| formula | symmetry | method | modulus of elasticity in shear [GPa] |
|---|---|---|---|
| Ni₁₈Ge₇In₂ | R3m | ML-r²SCAN | 56 |
| Zr₂TeO₆ | P2₁2₁2₁ | ML-GGA-PBEsol | 52 |
| SrIn2F6 | C2/c | ML-r²SCAN | 22.7 |
| Ru2Zn5 | R-3m | ML-r²SCAN | 55 |
| Rh₄SnSi₃ (rhodium tin silicide) | Pm | ML-r²SCAN | 77 |
| Sr₃P₂ (strontium phosphide) | P3̄m1 | ML-r²SCAN | 17.1 |
| F₃CoPd₂ | Cmmm | ML-r²SCAN | 21.1 |
| Cs₁₀Ge₄Te₃ | P2/c | ML-r2SCAN+rVV10 | 5.5 |
| YMnSb (yttrium manganese antimonide) | I4/mmm | ML-r²SCAN | 42.6 |
| Zr₁₅Zn₃Co₂Ru intermetallic | P4₂/mcm | ML-r²SCAN | 42.0 |
| La2Ni4Si3P | P4mm | ML-r²SCAN | 68 |
| B₄As₃Sb | Pmn2₁ | ML-r2SCAN+rVV10 | 118 |
| Y₃Sc₂Be₅Sb₅ (yttrium scandium beryllium antimonide) | P4̄ | ML-GGA-PBEsol | 54 |
| Tm5GaN4 | C2/m | ML-r²SCAN | 98 |
| Ca₃Y₂Ti₃O₁₂ (calcium yttrium titanium oxide) | Ia3̄d | ML-r²SCAN | 45.8 |
| Ta₄GaNi₃ intermetallic | I4/mmm | ML-r²SCAN | 58 |
| Co₂Ni₃Pt₃ intermetallic | P4/mmm | ML-r²SCAN | 101 |
| Pd7SnSe2 | Pm | ML-r²SCAN | 28.7 |
| SrCu2Ga3 | P-31m | ML-r²SCAN | 37.8 |
| Sc₂Pd₈Si (scandium palladium silicide) | Immm | ML-r²SCAN | 51 |
| YCo(BO₃)₂ | C2/c | ML-r2SCAN+U | 113 |
| TiNb₄V₃Si₄Sn₁₂ | F222 | ML-r2SCAN+D4 | 83 |
| TiMnAs (titanium manganese arsenide) | P6̄2m | ML-r²SCAN | 77 |
| Sc₂Pt₈P (scandium platinum phosphide) | P4/mmm | ML-r²SCAN | 87 |